Estimates for ideal, clean interfaces

| crystal | theory | remark | work of interfacial separation [J/m2] |
|---|---|---|---|
| Ta3Al2C(110) [P4132]/SrZrO3(110) [Pm-3m] junction | estimated r2SCAN+rVV10 | this method failed a lab check: work of separation | 2.2 |